Formula; Theory; Remark; Electron injection barrier [eV]
NiSi on AlN(0001); ML-r2SCAN with HSE06 band edges; this method failed a lab check; 2.67
TiOs–O-terminated diamond (111) interface; ML-r2SCAN with HSE06 band edges; this method failed a lab check; 3.66
dicopper antimonide–aluminum nitride (000-1) interface; ML-r2SCAN with HSE06 band edges; this method failed a lab check; 3.37
titanium monoboride–AlGaN2 (0001) interface; ML-r2SCAN with HSE06 band edges; this method failed a lab check; 1.14